| Compound | Space group | System | Method | Remark | Result |
|---|---|---|---|---|---|
| CaMgFe2Ti2(PO4)6 | R3 | (10-17) surface | ML-r2SCAN+U+rVV10 | - | ionization potential (IP) 7.44 eV |
| LaSn3 in contact with 6H-SiC(0001) | - | - | ML-r²SCAN | - | specific interfacial energy 1.44 J/m² |
| AlGa3As4 | P-43m | neutral missing As atom (V(As)), As-rich | ML-r2SCAN+rVV10 | - | E_form 4.10 eV |
| ZnPrCsF6 | P2 | at 300 K | ML-r²SCAN | - | isotopically pure κph 1.01 W m-1 K-1 |
| InAsSb (Sb content 6.25%)/In0.0625Al0.9375As0.0625P0.1875Sb0.75, pseudomorphic on InAs(001) | - | - | ML-HSE06+SOC | this method failed a lab check | valence band offset Ev(InAs0.9375Sb0.0625) − Ev(In0.0625Al0.9375As0.0625P0.1875Sb0.75) -0.04 eV |
| Au2SnLa6 | Immm | - | ML-r²SCAN | - | ħω_p 1.71 eV |
| ZrC(100)/ML WSi2N4 contact | - | - | ML-r2SCAN+rVV10 with HSE06 band edges | this method failed a lab check | n-type Schottky barrier height 0.73 eV |
| largely disordered ZrN on amorphous Al2O3 | - | - | ML-r²SCAN | a learned potential made the glass; this method failed a lab check | effective work function (EWF) 3.08 eV |
| InGaSb (In content 6.25%)/ZnTe, pseudomorphic on GaSb(110) | - | - | ML-HSE06+SOC | this method failed a lab check | valence band offset Ev(In0.0625Ga0.9375Sb) − Ev(ZnTe) 0.81 eV |
| Co4Nd2CaSr | P3m1 | - | ML-r²SCAN | - | G-modulus 15.7 GPa |
| Al2P3O11 | Cc | - | ML-HSE06 | - | predicted bandgap 0.83 eV |
| LaLu15O24 | P-1 | - | ML-r²SCAN | - | hole effective mass 4.5 m0 |
| CdBi6P4O20 | P-1 | Li on Cd's site, in the growth that favours it most | ML-r2SCAN with HSE06 band edges | further charges may be stable | formation energy for EF in the middle of the band gap -0.48 eV |
| amorphous tantalum aluminum oxide (Ta0.82Al0.18O2.32) | - | - | ML-r²SCAN | a learned potential made the glass | dielectric constant κ (static) 15.7 |
| Bi5Sn3NaO12 | P4/n | - | ML-r²SCAN | - | ε(0) 23.5 |
| WCr2Se5 | P3m1 | neutral missing W atom (V(W)), W-rich | ML-r2SCAN+rVV10 | - | E_form 3.84 eV |
| Sr4As3PO14 | Cc | P-on-Sr antisite defect (P(Sr)) | ML-HSE06 | further charges may be stable | transition level ε(+/0) measured from the VBM 3.61 eV |
| amorphous Te-Bi-P-Se (30 at.% Bi, 7 at.% P and 7 at.% Se, balance Te) | - | - | ML-r2SCAN+rVV10 | a learned potential made the glass | dens. 6.12 g/cm^3 |
| MnLiP | Pnma | - | ML-r²SCAN | - | bulk modulus B 57 GPa |
| double perovskite SnMgLa2O6 | - | Mg vacancy migration, ion charge: 2, path: the easiest | ML-HSE06 on a learned potential's paths | - | activation energy for migration 3.02 eV |
| K3MoO7P(111) surface | C2/m | - | ML-r²SCAN | - | ionization potential (IP) 5.09 eV |
| Fe3Si on Si(111), with segregated Se | - | - | ML-r2SCAN with HSE06 band edges | this method failed a lab check | n-type Schottky barrier height 0.35 eV |
| β-(In0.125Ga0.875)2O3/β-(Al0.75In0.25)2O3, pseudomorphic on β-AlGaO3(010) | - | - | an ML model of a dielectric-dependent hybrid+SOC | this method failed a lab check | valence band offset Ev(β-In0.25Ga1.75O3) − Ev(β-Al1.5In0.5O3) 0.22 eV |
| silicon(IV) sulfide | P2_1/c | B dopant on a Si site (B(Si)) | ML-DD-RSH-CAM | further charges may be stable | transition level ε(0/-) measured from the VBM 1.58 eV |